the PtCoO2/3C-SiC(001) contact was studied in ML-r2SCAN, where its interface energy E_int equals -2.74 J m⁻².
the HfSi2/diamond(110) contact was studied in ML-r2SCAN, where its interface energy E_int equals 3.40 J m⁻².
the Mo/3C-SiC(110) contact was studied in ML-r2SCAN, where its interface energy E_int equals 2.31 J m⁻².
Within ML-r2SCAN, the Rh3Te2/Si(110) contact, with interfacial Te is found to have an interface energy E_int of -0.66 J m⁻².
the NbC/ZnO(000-1) contact was studied in ML-r2SCAN, where its interface energy E_int equals -1.56 J m⁻².
Within ML-r2SCAN, the MoNi3/InGaAs2(110) contact is found to have an interface energy E_int of 0.86 J m⁻².
Within ML-r2SCAN, the WB/AlGaN2(0001) contact is found to have an interface energy E_int of 2.02 J m⁻².
Within ML-r2SCAN, the Zr2Pd/CdSe(0001) contact is found to have an interface energy E_int of -0.49 J m⁻².
ErS on AlSb(110) was studied in ML-r2SCAN, where its interface energy E_int equals 0.36 J m⁻².
the Pb/ZnO(0001) contact was studied in ML-r2SCAN, where its interface energy E_int equals 0.84 J m⁻².
the NbH2/SiGe(001) contact was studied in ML-r2SCAN, where its interface energy E_int equals 1.10 J m⁻².
Within ML-r2SCAN, the Ta2Si/GaP(001) contact is found to have an interface energy E_int of 1.16 J m⁻².
the CuSe2/3C-SiC(001) contact was studied in ML-r2SCAN, where its interface energy E_int equals 0.79 J m⁻².
the Au5Sn/ZnS(001) contact was studied in ML-r2SCAN, where its interface energy E_int equals 0.51 J m⁻².
the VIr3/ZnO(10-10) contact was studied in ML-r2SCAN, where its interface energy E_int equals 2.10 J m⁻².
Within ML-r2SCAN, the Pd3B/GaAs(110) contact is found to have an interface energy E_int of 0.43 J m⁻².